At the ML-r²SCAN+rVV10 level, Hg15TeRh9S2 in Cccm shows a density of 13 g/cm³. At the ML-r2SCAN meta-GGA level, tetragonal GdAlSi in #109 shows a magnetisation of 0.01 T. At the ML-r2SCAN meta-GGA level, orthorhombic FeIn2SeS3 in #35 shows an electron density of states mass of 1.3 m_e. According to ML-r2SCAN meta-GGA, monoclinic ordered Sr0.5Ca0.5RuP2 in #6 has a sunlight absorbed by an opaque piece of 54 %.